# A fitted model's guesses for materials that may not exist

crystal; space group; theory; remark; spin polarisation of the current [%]
U4RhAsTe2; P2/m; ML-r²SCAN+rVV10; -; -38
hexagonal La4AgRuN7; P6/mmm; ML-r2SCAN; -; 3
tetragonal TiNiRh2; P4/mmm; ML-r2SCAN; -; -15
cubic SmCu3Mn4O12; Im-3; ML-r²SCAN+U; 4f moments left out; 100